Machine-learning estimates, not calculations

{"formula": "FeP2(101)/NdOCl(001) junction", "xc": "ML-estimated r²SCAN+rVV10", "work of separation [J/m²]": 0.58}
{"formula": "monoclinic MoO2(10-1)/Ta(111) junction", "xc": "ML-estimated r²SCAN+rVV10", "work of separation [J/m²]": 3.44}
{"formula": "Pt(001)–polar orthorhombic hafnia-structured ZrO2(100) interface", "xc": "ML-estimated r²SCAN+rVV10", "remark": "this method failed a lab check: a work of adhesion's change between two substrates", "work of separation [J/m²]": 1.47}
{"formula": "MoN(10-10)/Ni3Ge(100) junction", "xc": "ML-estimated r²SCAN+rVV10", "work of separation [J/m²]": 4.36}
{"formula": "LaH2(110)/Sn(110) junction", "xc": "ML-estimated r²SCAN+rVV10", "work of separation [J/m²]": 1.44}
{"formula": "P63/mmc Ti(0001) on Pm-3m NdB6(111)", "xc": "ML-estimated r²SCAN+rVV10", "work of separation [J/m²]": 3.94}
{"formula": "R-3m KErS2(0001) on Fm-3m ZrO2(111)", "xc": "ML-estimated r²SCAN+rVV10", "work of separation [J/m²]": 0.23}
{"formula": "fcc Co(100)/BaSnF6(01-12) junction", "xc": "ML-estimated r²SCAN+rVV10", "remark": "this method failed a lab check: work of separation", "work of separation [J/m²]": 0.42}
{"formula": "Fm-3m Co2MnAl(111) on P-3m1 La2O3(0001)", "xc": "ML-estimated r²SCAN+rVV10", "remark": "this method failed a lab check: work of separation", "work of separation [J/m²]": 2.45}
{"formula": "NiAl(110)/KZnF3(110) junction", "xc": "ML-estimated r²SCAN+rVV10", "remark": "this method failed a lab check: work of separation", "work of separation [J/m²]": 0.81}
{"formula": "LaPd3(111)/CoPt(101) junction", "xc": "ML-estimated r²SCAN+rVV10", "work of separation [J/m²]": 3.03}
{"formula": "SrSn(111)/VTc(100) junction", "xc": "ML-estimated r²SCAN+rVV10", "work of separation [J/m²]": 2.6}
{"formula": "Hf2Ge(112)/Mo5Si3(101) junction", "xc": "ML-estimated r²SCAN+rVV10", "work of separation [J/m²]": 4.26}
{"formula": "Mg(0001)–B-terminated Ta2B(001) interface", "xc": "ML-estimated r²SCAN+rVV10", "remark": "this method has passed no lab check, and failed one on pairs that react", "work of separation [J/m²]": 2.4}
{"formula": "V3B2(110)/MoSi2(110) junction", "xc": "ML-estimated r²SCAN+rVV10", "work of separation [J/m²]": 4.76}
{"formula": "HfN(100)/HgIn(01-12) junction", "xc": "ML-estimated r²SCAN+rVV10", "work of separation [J/m²]": 1.53}
{"formula": "BaMg2Sb2(0001)/SrF2(111) junction", "xc": "ML-estimated r²SCAN+rVV10", "work of separation [J/m²]": 0.59}
{"formula": "Be(0001)/NaMgAs(001) junction", "xc": "ML-estimated r²SCAN+rVV10", "remark": "this method failed a lab check: work of separation", "work of separation [J/m²]": 0.62}
{"formula": "C2/m TaSb2(001) on Imma BaAg2(011)", "xc": "ML-estimated r²SCAN+rVV10", "work of separation [J/m²]": 1.37}
{"formula": "ZrMo2(111)/CuAlS2(103) junction", "xc": "ML-estimated r²SCAN+rVV10", "remark": "this method failed a lab check: work of separation", "work of separation [J/m²]": 2.99}
{"formula": "NbC(100)/DyNiSb(100) junction", "xc": "ML-estimated r²SCAN+rVV10", "remark": "this method failed a lab check: work of separation", "work of separation [J/m²]": 2.02}
{"formula": "LiGa(111)/Dy(10-10) junction", "xc": "ML-estimated r²SCAN+rVV10", "work of separation [J/m²]": 1.7}
{"formula": "Fm-3m VH2(111) on P-3m1 CaCd2P2(0001)", "xc": "ML-estimated r²SCAN+rVV10", "remark": "this method failed a lab check: work of separation", "work of separation [J/m²]": 0.72}
{"formula": "P63/mmc BaAgP(0001) on P-3m1 TiS2(0001)", "xc": "ML-estimated r²SCAN+rVV10", "work of separation [J/m²]": 0.93}